Machine-learning estimates, not calculations

formula; symmetry; system; method; result
InGaZnO4; P2/m; Al_Ga-Sc_Zn complex, an ordered alloy; ML-HSE06; binding energy (attraction positive) for Al_Ga(0) + Sc_Zn(+1) → Al_Ga–Sc_Zn(+1) 0.04 eV
Hf0.5Zr0.5O2 in hafnia's polar orthorhombic form, with Hf and Zr in alternate (001) planes; -; nearest-neighbour pair of one Al atom in place of a host Zr atom and Fe at a site normally held by Hf; ML-estimated HSE06; fixed-charge binding energy (q = +1) 0.5 eV
rutile SnO2; P42/mnm; Ga_Sn-Mg_Sn complex; estimated HSE06; binding energy (positive if they attract) (Fermi level at the valence band's top) 0.64 eV
h-BN; -; Cl_N substitution next to Ga replacing a B atom; ML-HSE06; binding energy associated with Cl_N(+1) + Ga_B(0) → Cl_N–Ga_B(+1) 2.1 eV
Si2N2O; Cmc21; I_N-Zr_Si complex; surrogate HSE06; charge-conserving binding energy for I_N(+2) + Zr_Si(0) → I_N–Zr_Si(+2) 0.76 eV
wurtzite GaN; -; nearest-neighbor pair of a chlorine interstitial and substitutional sulfur on the nitrogen sublattice; ML-estimated HSE06; fixed-charge binding energy for S_N(+1) + Cl_i(+1) → S_N–Cl_i(+2) -0.6 eV
SiGe, ordered as zinc blende (the real alloy is random); -; nearest-neighbor pair of an extra, interstitial Ni atom and Ga in place of one Si atom; estimated HSE06; pair binding energy at total charge 0 0.45 eV
θ-Al2O3; -; 1NN complex of the Te_O substitutional defect with an interstitial C atom; ML-estimated HSE06; binding energy (positive if they attract) (Te_O(+1) + C_i(+1) → Te_O–C_i(+2)) 1.22 eV
germanium; -; single Ag atom replacing Ge and the Mn interstitial side by side; ML-predicted HSE06; pair binding energy at total charge -1 1.4 eV
baddeleyite-type HfO2; -; W on Hf's site next to interstitial Cr; surrogate HSE06; fixed-charge binding energy (q = +4) -0.55 eV
4H-SiC; -; tin substituting for carbon next to yttrium substituting for carbon; ML-predicted HSE06; binding energy (attraction positive) for Sn_C(0) + Y_C(0) → Sn_C–Y_C(0) 0.67 eV
quartz (SiO2); P3221; P on O's site next to S on O's site; estimated HSE06; binding energy (positive if they attract) (P_O(+1) + S_O(+1) → P_O–S_O(+2)) 1.25 eV
wurtzite AlN; -; one Na atom in place of a host Al atom and Sn substituting for Al side by side; ML-HSE06; fixed-charge binding energy for Na_Al(0) + Sn_Al(+1) → Na_Al–Sn_Al(+1) 0.33 eV
alpha-quartz GeO2; P3121, no. 152; zinc atom occupying a germanium lattice site adjacent to a vanadium interstitial defect; ML-HSE06; E_bind ((Zn_Ge-vanadium_i) (q = 0) formed from Zn_Ge (q = -2) + vanadium_i (q = +2), positive if bound) 3.7 eV
zinc-blende CdTe; F-43m; C on Cd's site next to Ga on Cd's site; ML-HSE06; binding energy (positive if they attract) (Fermi level at the conduction band's bottom) 0.25 eV
zinc-blende GaAs; -; Ca on Ga's site next to I on As's site; ML-estimated HSE06; association energy for Ca_Ga(-1) + I_As(+2) → Ca_Ga–I_As(+1) 0.88 eV
diamond cubic Si; Fd-3m; 1NN complex of one Pd atom in place of a host Si atom with Sn at a site normally held by Si; ML-estimated HSE06; charge-neutral pair binding energy 0.24 eV
monoclinic ZrO2; -; sodium substituting for zirconium paired with an extra, interstitial fluorine atom; surrogate HSE06; binding energy of the complex formed via Na_Zr(-1) + F_i(-1) → Na_Zr–F_i(-2) 1.53 eV
hexagonal La2O3; -; C_La-Si_La pair; estimated HSE06; defect-pair binding energy for C_La(-5) + Si_La(+1) → C_La–Si_La(-4) 1.27 eV
bulk 2H-WSe2; -; F at a Se site paired with a vacant W site; estimated HSE06; charge-neutral pair binding energy 2.29 eV
zinc-blende InP; -; first-neighbour pair formed by an interstitial H atom and Fe on the In sublattice; surrogate HSE06; binding energy with the Fermi level at the conduction band's bottom 0.97 eV
bulk 2H-MoS2; -; substitutional La on the Mo sublattice next to a Sr atom occupying a Mo site; ML-predicted HSE06; binding energy (positive if they attract) (La_Mo(-1) + Sr_Mo(-2) → La_Mo–Sr_Mo(-3)) -0.39 eV
cubic diamond (C); -; first-neighbour pair formed by one Co atom in place of a host C atom and the Co_i defect; surrogate HSE06; Fermi-level-dependent binding energy at the conduction band's bottom 1.82 eV
rhombohedral LaAlO3; -; complex of a single Y atom replacing La and Sb on the Al sublattice at nearest-neighbour separation; ML-predicted HSE06; binding energy associated with Sb_Al(+2) + Y_La(0) → Sb_Al–Y_La(+2) 0.09 eV